* Sr2NpS4 (R3, no. 146), As substitutional on S, in the growth that favours it most: ML-r2SCAN+rVV10 with HSE06 band edges (remark: further charges may be stable) formation energy with Fermi level in mid gap 1.5 eV
* Cs3CuO3 (C2/m, no. 12): ML-r2SCAN+U shear modulus 10 GPa